Estimated by a model fitted to DFT

ML-HSE06 gives a nearest-neighbor pair of the Hf vacancy and substitutional Y on the Hf sublattice in o-HfO2 in Pca21 a complex binding energy, Y_Hf(0) + v_Hf(0) → Y_Hf–v_Hf(0) of 0.88 eV.